Rough figures, taken from calculations and perturbed at random

{"compound": "HfZrO₄", "space_group": "Pc", "system": "Si_Hf-W_Hf complex, chemically ordered alloy", "method": "approximate HSE06", "binding energy (positive if they attract) (Si_Hf(0) + W_Hf(+2) → Si_Hf–W_Hf(+2)) [eV]": 0.95}